Machine-learning estimates for materials that may not exist (not calculations)

ML-DFT (r2SCAN) run on Ta4Mn4AlGe3N9 (C2, #5) finished: bulk modulus = 159 GPa